Estimated by a model fitted to DFT

crystalline InGaZnO4, with Ga and Zn ordered in rows, first-neighbour pair formed by W on the Zn sublattice and a single Ga atom replacing Zn
functional: ML-estimated HSE06
association energy for Ga_Zn(+1) + W_Zn(+2) → Ga_Zn–W_Zn(+3): -0.65 eV

tetragonal SrTiO3, Sn on the Ti sublattice and substitutional Sb on the Ti site side by side
functional: surrogate HSE06
energy lowering upon pairing, Sb_Ti(+1) + Sn_Ti(0) → Sb_Ti–Sn_Ti(+1): -0.13 eV

α-quartz SiO2, Na substituting for Si adjacent to one Be atom in place of a host Si atom
functional: surrogate HSE06
binding energy with pair and constituents neutral: 3.4 eV

MgO (Fm-3m), first-neighbour pair formed by the C interstitial and one H atom in an interstitial position
functional: ML-predicted HSE06
pair binding energy at total charge -3: 0.07 eV

wurtzite GaN, first-neighbour pair formed by Br on the N sublattice and an interstitial Mn atom
functional: ML-HSE06
binding energy of the pair in charge state +3: -1.06 eV

β-Si3N4 (P63/m), Ge in place of one Si atom next to a P_Si substitution
functional: estimated HSE06
charge-conserving binding energy for Ge_Si(0) + P_Si(+1) → Ge_Si–P_Si(+1): 0.05 eV

θ-Al2O3 (C2/m), substitutional Mo on the Al site and one Ge atom in place of a host Al atom on neighbouring sites
functional: ML-estimated HSE06
binding energy (positive if they attract) (Ge_Al(+1) + Mo_Al(+1) → Ge_Al–Mo_Al(+2)): -0.49 eV

rutile GeO2 (P42/mnm), interstitial O atom with a single Ga atom replacing O as its nearest neighbour
functional: ML-predicted HSE06
binding energy in the neutral charge state: 1.78 eV

diamond cubic elemental silicon (Fd-3m), complex of an interstitial vanadium atom and substitutional Ta
functional: ML-estimated DFT-HSE06
binding energy of the complex (energy released on pairing) for Ta_Si (q = +1) + vanadium_i (q = +1) → (Ta_Si-vanadium_i) (q = +2): 0.16 eV

rhombohedral perovskite LaAlO3, interstitial Mn beside C in place of one O atom
functional: estimated HSE06
defect-pair binding energy for C_O(0) + Mn_i(+1) → C_O–Mn_i(+1): 2.02 eV

wurtzite AlN (P63mc), Na at a site normally held by Al immediately neighbouring Be substituting for Al
functional: ML-predicted HSE06
binding energy (attraction positive) for Be_Al(-1) + Na_Al(-2) → Be_Al–Na_Al(-3): -0.94 eV

Si2N2O (Cmc21), nearest-neighbour pair of Ti substituting for Si and Lu substituting for Si
functional: surrogate HSE06
neutral binding energy: 0.44 eV